Q: What does ML-r²SCAN give for orthorhombic Sc2NiGe6 (scandium nickel germanide) (space group Cmce)?
A: The shear modulus is 70 GPa.

Q: What does ML-r²SCAN give for monoclinic Os2InMn2ScHf2O12 (space group P2_1/m) (T/K = 300)?
A: The phonon thermal conductivity of the isotopically pure crystal is 2.69 W/m-K.

Q: What does ML-r2SCAN and r2SCAN+rVV10 give for orthorhombic TlYHgS3 (thallium yttrium mercury sulfide) (space group Cmcm)?
A: The high-frequency dielectric constant is 6.80.

Task: estimate the ML-r²SCAN result for orthorhombic Nb-Pt compound NbPt (space group Pmma) (remark: without LO-TO splitting).
Answer: highest optical phonon frequency at Γ 204 cm⁻¹

Task: estimate the ML-r²SCAN result for ZnScAlO4 (space group R3m).
Answer: ε(0) 13.2

Task: estimate the ML-r2SCAN with HSE06 band edges result for a ScPd3/ZnTe(110) stack (remark: this method failed a lab check).
Answer: n-type SBH 0.98 eV

Q: What does ML-r2SCAN+rVV10 give for Ca3AlGa3 (space group P-1)?
A: The bulk modulus is 46.0 GPa.

Q: What does ML-r²SCAN give for Tc3Cu on amorphous ZrO2 (remark: a learned potential made the glass; this method failed a lab check)?
A: The Φm,eff is 4.20 eV.

Task: estimate the ML model of the study of adsorption in HSE06+D4 (starting from r2SCAN's structures) result for a (120)-oriented surface of orthorhombic MgSnN2 (magnesium tin nitride) (space group Pna2_1).
Answer: adsorption energy ΔE_O calculated with HSE06+D4 1.40 eV

Q: What does ML-r2SCAN+rVV10 give for NiTe2(0001) deposited on LaOS(201) (remark: this method failed a lab check)?
A: The work of separation is 0.48 J/m^2.

Q: What does ML-r²SCAN give for melt-quenched amorphous Si0.57Al0.34Ti0.09O1.83 (remark: a learned potential made the glass)?
A: The estimated gap with tail states is 3.18 eV.

Q: What does ML-GGA-PBEsol give for cubic Sr2HfMnSiAg2 (space group P23)?
A: The bulk modulus is 58 GPa.

Q: What does ML-r²SCAN give for tetragonal Nb5As4 (niobium arsenide) (space group I4/m)?
A: The shear modulus is 70 GPa.

Task: estimate the ML-r2SCAN and HSE06 result for triclinic PtTbO4 (space group P-1).
Answer: ε(0) 16.5

Task: estimate the ML-r2SCAN+U and HSE06 result for monoclinic Sn4Co3MgLi8O16 (space group Pc).
Answer: high-frequency dielectric constant 3.40

Q: What does ML-r²SCAN give for Sc6CrO12 (space group R-3)?
A: The mh is 3.05 m₀.

Task: estimate the ML-HSE result for melt-quenched amorphous La0.36Si0.34Ta0.3O1.97 (remark: a learned potential made the glass).
Answer: estimated gap with tail states 5.28 eV

Task: estimate the ML-r²SCAN result for hexagonal Pd-Au-Zn compound PdAuZn6 (space group P-6m2).
Answer: bulk modulus 126 GPa

Task: estimate the ML-r²SCAN result for Au3Cr deposited on amorphous HfO2 (remark: a learned potential made the glass; this method failed a lab check).
Answer: Φm,eff 4.39 eV

Q: What does ML-HSE give for the monoclinic C4H14O8P2Zn (100) surface (space group C2/c) (from the bulk band edges)?
A: The E_vac − E_VBM is 7.26 eV.

Q: What does ML-r2SCAN+rVV10 give for melt-quenched amorphous Si0.45Bi0.45Nb0.1O1.825 (remark: a learned potential made the glass)?
A: The material density is 5.68 g cm⁻³.

Task: estimate the ML-r2SCAN+rVV10 result for a (001)-oriented surface of orthorhombic NaV8S10 (sodium vanadium sulfide) (space group Pmm2).
Answer: surface formation energy 0.51 J/m^2

Q: What does ML-r2SCAN+rVV10 give for Cs2AgHgBr5 (space group Cmc21)?
A: The E_form is -1.21 eV atom⁻¹.

Task: estimate the ML-r2SCAN+U result for triclinic Sm2CoS2O14Te2 (space group P-1).
Answer: average electron effective mass 17.9 m₀

Task: estimate the ML-r²SCAN result for the cubic Ti-Fe-Sn compound TiFe4Sn (331) surface (space group F-43m).
Answer: work function φ 4.09 eV

Q: What does ML-r2SCAN+rVV10 give for MoC(10-10) deposited on Sb2Se3(100) (remark: this method failed a lab check)?
A: The work of separation is 0.87 J/m^2.

Q: What does ML-r2SCAN+rVV10 give for bilayer CaTi2Se6 (remark: this method failed a lab check)?
A: The work of separation is 0.348 J/m^2.

Task: estimate the ML-RPBE result for a (001)-oriented surface of tetragonal GdRuBiO (gadolinium ruthenium bismuth oxide) (space group P4/nmm).
Answer: RPBE Ead(OH) -1.09 eV

Q: What does ML-r²SCAN give for melt-quenched amorphous Mg0.59Zr0.41O1.41 (remark: a learned potential made the glass)?
A: The dielectric constant κ (static) is 16.8.

Q: What does ML-HSE give for Cu3P2Se8 (space group P-3m1)?
A: The estimated electronic band gap is 0.06 eV.

Q: What does ML-r²SCAN give for a (103)-oriented surface of tetragonal TlNaS2 (thallium sodium sulfide) (space group I-4)?
A: The surface formation energy is 0.31 J/m^2.

Q: What does ML-BEEF-vdW, on RPBE's structures give for the trigonal Rh-Pd-Zn-Ti compound Rh7PdZn6Ti (01-11) surface (space group P3m1)?
A: The energy of adsorption Ead of hydrogen at the BEEF-vdW level is -0.50 eV.